Estimates, from a fitted model

Columns: ML-estimated E_g [electron volts]; ML-estimated melting temperature T_m [K]; ML-estimated bulk modulus [GPa]; ML-estimated atomic volume Ω [Å³]; ML-estimated shear modulus [gigapascals]
Ba0.99Cr2P2Pt0.01Se8 1.17 1180 32.4 24.8 16.9
As₂BiCuS₆ 1.17 782 33.1 22.0 17.4
scandium tantalate 5.13 2316 195 11.54 87
monoclinic Cs₄GeIrO₆ [C2/m, no. 12] 1.27 1115 37.5 21.3 15.2
BaTa₀.₉₂Sb₁.₀₈V₂O₁₁ 2.51 1551 60 15.56 34.3
TmV1.8Ta0.2BiO8 2.63 1577 118 13.52 44.3
CdGe₂O₆Tl₂ 3.30 1052 54 16.55 23.4
LiGa0.33In0.67Te2 1.77 939 29.1 30.9 11.8
As₂Ba₃S₉Sr 2.45 1288 34.6 27.0 16.7
Zr₀.₄₆Ti₀.₅₄S₃ 1.36 1389 46.5 19.22 26.9
cubic ZnCo₀.₃Cu₀.₇Al₄O₈ [F-43m, no. 216] 3.35 1927 208 9.45 94
Tl2Sn(SbTe3)2 0.27 743 28.0 33.0 14.3
Ca₀.₂₃SePb₀.₇₇ 0.71 1399 53 28.3 26.6
Ba₃Ho₂Sb₄Se₁₆ 1.26 1139 30.3 28.6 16.2
B₀.₅Al₀.₅Pb₆BrO₇ 2.84 1070 37.7 19.34 18.1
orthorhombic NaErSi₀.₉₆Ge₀.₀₄O₄ [Pnma, no. 62] 6.40 1842 103 12.76 53
CdH₃B₀.₄C₁.₆SN₃Cl₂ 4.12 551 15.4 15.02 7.7
KCl₀.₉₂Br₀.₀₈O₄ 6.75 528 19.4 15.29 8.3
GeHgS₄Sr 3.01 1172 40.7 24.6 19.5
SnSe₀.₈S₀.₂ 0.90 1035 34.5 26.2 19.7
Cu₁.₀₄Al₀.₉S₁.₉₆ 3.37 1536 98 18.46 34.6
Br₂O₂Sr₂Zn 3.55 1270 49.9 20.1 27.4
Ca₂O₆SbTl 2.94 1857 147 12.90 66
Rb6MgSe4 2.57 1073 19.4 36.7 8.1